Estimated by a model fitted to DFT

ML-estimated r2SCAN+rVV10 run on film of ScRh3(110) on KZnF3(100) (remark: this method failed a lab check: work of separation) finished: W_sep = 1.76 J/m2
ML-estimated r2SCAN+rVV10 run on film of IrGe(011) on VRh3(100) finished: W_sep = 4.06 J/m2
ML-estimated r2SCAN+rVV10 run on film of YMg(110) on ScPt(110) finished: W_sep = 2.22 J/m2
ML-estimated r2SCAN+rVV10 run on film of MnPd(110) on Ag(111) finished: W_sep = 2.48 J/m2
ML-estimated r2SCAN+rVV10 run on film of ZrTe5(010) on HoRh(111) finished: W_sep = 1.9 J/m2
ML-estimated r2SCAN+rVV10 run on film of hexagonal MoS2(0001) on LaOF(101) finished: W_sep = 0.35 J/m2
ML-estimated r2SCAN+rVV10 run on film of Sn(100) on tetragonal ZrO2(100) (remark: this method failed a lab check: work of separation) finished: W_sep = 0.6 J/m2
ML-estimated r2SCAN+rVV10 run on film of NbAu2(10-10) on CaO2H2(0001) (remark: this method failed a lab check: work of separation) finished: W_sep = 1.6 J/m2
ML-estimated r2SCAN+rVV10 run on film of MgB2(10-10) on Y2Si2O7(010) (remark: this method failed a lab check: work of separation) finished: W_sep = 1.87 J/m2
ML-estimated r2SCAN+rVV10 run on film of B13C2(0001) on tetragonal BaTiO3(100) (remark: this method failed a lab check: work of separation) finished: W_sep = 2.81 J/m2
ML-estimated r2SCAN+rVV10 run on film of Sc2C(0001) on LiCoO2(0001) (remark: this method failed a lab check: work of separation) finished: W_sep = 0.84 J/m2
ML-estimated r2SCAN+rVV10 run on V(110) coating on Ta3N5(110) (remark: this method failed its lab check) finished: W_sep = 3.8 J/m2
ML-estimated r2SCAN+rVV10 run on film of BaAg2(011) on monoclinic MoO2(100) finished: W_sep = 1.24 J/m2
ML-estimated r2SCAN+rVV10 run on film of HfPdSn(110) on Cu2SnS3(010) finished: W_sep = 2.32 J/m2
ML-estimated r2SCAN+rVV10 run on film of NaMgF3(010) on FeS2(100) finished: W_sep = 0.62 J/m2
ML-estimated r2SCAN+rVV10 run on film of ZrTe3(10-1) on SiGe(110) (remark: this method failed a lab check: work of separation) finished: W_sep = 1.39 J/m2
ML-estimated r2SCAN+rVV10 run on Fm-3m Rh(110) on Cmcm La3TaO7(100) (remark: this method failed a lab check: work of separation) finished: W_sep = 1.35 J/m2
ML-estimated r2SCAN+rVV10 run on Ba(110) coating on Si2N2O(110) (remark: this method failed its lab check) finished: W_sep = 2.29 J/m2
ML-estimated r2SCAN+rVV10 run on film of Ni3Se2(10-11) on YSi(001) finished: W_sep = 1.76 J/m2
ML-estimated r2SCAN+rVV10 run on film of Ni3Sn4(100) on LaH2(111) finished: W_sep = 2.2 J/m2
ML-estimated r2SCAN+rVV10 run on film of CuNbO3(110) on AgInSe2(101) finished: W_sep = 0.6 J/m2
ML-estimated r2SCAN+rVV10 run on film of CuAu3(100) on Ga2Te5(101) (remark: this method failed a lab check: work of separation) finished: W_sep = 1.37 J/m2
ML-estimated r2SCAN+rVV10 run on film of Ti3SiC2(10-12) on CdZnTe2(112) [zincblende (110)] (remark: this method failed a lab check: work of separation) finished: W_sep = 1.13 J/m2
ML-estimated r2SCAN+rVV10 run on film of BaMoO4(101) on SrNb2O6(101) finished: W_sep = 0.9 J/m2